tetragonal CsNaS₄ (space group I4̄2d) / ML-HSE06 / predicted band gap Eg: 3.01 eV
monoclinic Na₃Mg₂PuTe₆ (space group C2/m) / ML-HSE06 / predicted band gap Eg: 0.47 eV